Estimated by a model fitted to DFT

film of orthorhombic HfSi(001) on orthorhombic Zr3AlN(010) / ML-r2SCAN+rVV10 / separation work: 3 J m-2
film of hexagonal LaZn5(10-10) on cubic LuS(100) / ML-r2SCAN+rVV10 / separation work: 1.4 J m-2
film of cubic HoTe(100) on hexagonal Co(0001) / ML-r2SCAN+rVV10 / separation work: 2.1 J m-2
film of tetragonal FePt(100) on antifluorite K2S(110) / ML-r2SCAN+rVV10 (remark: this method failed a lab check: work of separation) / separation work: 1.3 J m-2